Estimates, from a fitted model

# ML-estimated band gap [eV]; ML-estimated high-frequency dielectric constant
HgNa₂S₆Sn₂ 2.57, 4.87
Ba₂InScTe₅ 1.23, 7.5
Y₃CuGe₀.₈₃Si₀.₁₇S₇ 2.50, 6.3
I₃PtRb 1.50, 5.1
Sr2Mn3BeAs4 0.79, 9.8
AlTa4S8 0.34, 12.4
Pnma GaHoO3 5.42, 3.90
Bi₃Ga₄Te₁₀ 0.52, 17.3